Machine-learning estimates, not calculations

monoclinic ZrO<sub>2</sub> (P2<sub>1</sub>/c), W incorporated on the Zr sublattice complexed with Zn incorporated on the Zr sublattice
functional: estimated HSE06
remark: shallow levels aren't counted
(+2/+1) defect level above the top of the valence band: 0.79 eV

3C-SiC (F-43m), migration of the O<sub>C</sub>–V<sub>C</sub> pair, 1+ charge state
functional: estimated HSE06
migration barrier: 4.49 eV

ordered Hf<sub>0.5</sub>Zr<sub>0.5</sub>O<sub>2</sub> (Pc), Al incorporated on the Hf sublattice complexed with Zn incorporated on the Hf sublattice, alloy with ordered site occupancy
functional: ML-HSE06
remark: shallow levels aren't counted
(+1/0) defect level above the top of the valence band: 0.59 eV

α-GaN, Be incorporated on the Ga sublattice complexed with interstitial N
functional: ML-HSE06
remark: shallow levels aren't counted
(+1/0) defect level above the top of the valence band: 1.03 eV

C (Fd-3m), P on C's site next to interstitial vanadium (V, which isn't a vacancy)
functional: surrogate HSE06
remark: shallow levels aren't counted
(0/-1) defect level above the top of the valence band: 5.16 eV

monoclinic Ga<sub>2</sub>O<sub>3</sub>, I incorporated on the O sublattice complexed with Zr incorporated on the Ga sublattice
functional: surrogate HSE06
complex binding energy ((I<sub>O</sub>–Zr<sub>Ga</sub>) (q = +2) formed from I<sub>O</sub> (q = +1) + Zr<sub>Ga</sub> (q = +1), isolated defects minus complex): -0.68 eV

wurtzite BeO (P63mc), I on O's site next to interstitial H
functional: ML-HSE06
complex binding energy ((I<sub>O</sub>–H<sub>i</sub>) (q = +2) formed from I<sub>O</sub> (q = +1) + H<sub>i</sub> (q = +1), isolated defects minus complex): -0.23 eV

baddeleyite-type HfO<sub>2</sub>, As incorporated on the Hf sublattice complexed with the Cu interstitial
functional: estimated HSE06
complex binding energy ((As<sub>Hf</sub>–Cu<sub>i</sub>) (q = -2) formed from As<sub>Hf</sub> (q = -1) + Cu<sub>i</sub> (q = -1), isolated defects minus complex): 1.79 eV

cubic Y<sub>2</sub>O<sub>3</sub>, W incorporated on the Y sublattice complexed with Zn incorporated on the Y sublattice
functional: ML-HSE06
complex binding energy ((W<sub>Y</sub>–Zn<sub>Y</sub>) (q = -2) formed from W<sub>Y</sub> (q = -1) + Zn<sub>Y</sub> (q = -1), isolated defects minus complex): 0.53 eV

alpha-Al<sub>2</sub>O<sub>3</sub>, Be interstitial complexed with the vanadium interstitial
functional: estimated HSE06
complex binding energy ((Be<sub>i</sub>–vanadium<sub>i</sub>) (q = +1) formed from Be<sub>i</sub> (q = 0) + vanadium<sub>i</sub> (q = +1), isolated defects minus complex): 1.49 eV

wurtzite AlN (P6<sub>3</sub>mc), Sc incorporated on the Al sublattice complexed with the Ni interstitial
functional: estimated HSE06
complex binding energy (E<sub>F</sub> at the VBM, isolated defects minus complex): 0.2 eV

bixbyite In<sub>2</sub>O<sub>3</sub>, Fe incorporated on the In sublattice complexed with Ge incorporated on the In sublattice
functional: surrogate HSE06
complex binding energy ((Fe<sub>In</sub>–Ge<sub>In</sub>) (q = +2) formed from Fe<sub>In</sub> (q = +1) + Ge<sub>In</sub> (q = +1), isolated defects minus complex): -0.21 eV

zinc-blende GaP (F-43m), Mn diffusing interstitially, 1+ charge state
functional: ML-estimated r2SCAN
migration barrier: 0.61 eV

rutile (TiO<sub>2</sub>), Ti-on-O antisite complexed with the Cu interstitial
functional: ML-HSE06
remark: shallow levels aren't counted
(+7/+5) defect level above the top of the valence band: 1.79 eV

diamond cubic Si (Fd-3m), interstitial Cl next to interstitial vanadium (V, which isn't a vacancy)
functional: ML-HSE06
complex binding energy ((Cl<sub>i</sub>–vanadium<sub>i</sub>) (q = 0) formed from Cl<sub>i</sub> (q = 0) + vanadium<sub>i</sub> (q = 0), isolated defects minus complex): 1.41 eV

β-Si<sub>3</sub>N<sub>4</sub>, Al incorporated on the Si sublattice complexed with Te incorporated on the N sublattice
functional: surrogate HSE06
complex binding energy (E<sub>F</sub> at midgap, isolated defects minus complex): 0.84 eV

rutile SnO<sub>2</sub> (P4<sub>2</sub>/mnm), migration of the Te<sub>O</sub>–V<sub>O</sub> pair, 2+ charge state
functional: estimated HSE06
migration barrier: 2.69 eV

tetragonal GeO<sub>2</sub>, As incorporated on the Ge sublattice complexed with Ba incorporated on the Ge sublattice
functional: ML-HSE06
complex binding energy ((As<sub>Ge</sub>–Ba<sub>Ge</sub>) (q = 0) formed from As<sub>Ge</sub> (q = +1) + Ba<sub>Ge</sub> (q = -1), isolated defects minus complex): 0.95 eV

zinc-blende ZnTe (F-43m), W diffusing interstitially, 2+ charge state
functional: surrogate r2SCAN
migration barrier: 0.81 eV

tungstenite (WS<sub>2</sub>) (P6<sub>3</sub>/mmc), F incorporated on the S sublattice complexed with Ta incorporated on the W sublattice
functional: ML-estimated HSE06
complex binding energy (E<sub>F</sub> at the VBM, isolated defects minus complex): 0.96 eV

diamond-cubic Ge, As substitutional complexed with the Fe interstitial
functional: surrogate HSE06
complex binding energy (E<sub>F</sub> at the VBM, isolated defects minus complex): -0.28 eV

zinc-blende AlAs (F-43m), Ti incorporated on the Al sublattice complexed with the vanadium interstitial
functional: ML-predicted HSE06
complex binding energy ((Ti<sub>Al</sub>–vanadium<sub>i</sub>) (q = +1) formed from Ti<sub>Al</sub> (q = 0) + vanadium<sub>i</sub> (q = +1), isolated defects minus complex): 0.51 eV

rhombohedral TaLiO<sub>3</sub> (R3c), Fe diffusing interstitially, neutral charge state
functional: ML-predicted HSE06
migration barrier: 0.76 eV

2H-MoS<sub>2</sub>, Mg incorporated on the Mo sublattice complexed with Nb incorporated on the Mo sublattice
functional: ML-predicted HSE06
remark: shallow levels aren't counted
(-2/-3) defect level above the top of the valence band: 1.17 eV